Estimates from a network trained on simulations for known or invented materials (not calculations)

With ML-r²SCAN, we obtain for Sc2W2C3 (20-1) [C2/m] a work function Φ of 2.87 eV.

With ML-r²SCAN, we obtain for Fe3Ni6Te2S4 (210) [P2_1] a work function Φ of 4.80 eV.

With ML-r²SCAN, we obtain for Co3Ni (221) [Pm-3m] a work function Φ of 4.61 eV.

Calculations on YNb3Cu5Ni (110) [Aem2] with ML-r²SCAN yield a work function Φ of 3.92 eV.

Calculations on Nb3Pd2 (103) [I4/mmm] with ML-r²SCAN yield a work function Φ of 4.10 eV.

With ML-r²SCAN, we obtain for La3Pt8Al19 (0001) [P6_3/mmc] a work function Φ of 3.94 eV.

With ML-r²SCAN, we obtain for V8Ga2P (010) [C2/m] a work function Φ of 4.37 eV.

With ML-r²SCAN, we obtain for SrZnGa2Al (001) [I-4m2] a work function Φ of 2.59 eV.